| Crystal | Functional | Remark | Electron barrier [eV] |
|---|---|---|---|
| AuAl2 (111)/1L MoSSe (S side down) junction | ML-r²SCAN+rVV10 with HSE06 band edges | this method failed a lab check | 0.38 |
| RhTe2/1L Bi2Te3 junction | ML-r²SCAN+rVV10 with HSE06 band edges | this method failed a lab check | -0.23 |
| 1T-TaS2/1L α-In2Se3 (tetrahedral In down) junction | ML-r²SCAN+rVV10 with HSE06 band edges | this method failed a lab check | 1.10 |
| IrO2 (110)/1L WSSe (S side down) junction | ML-r²SCAN+rVV10 with HSE06 band edges | this method failed a lab check | 1.41 |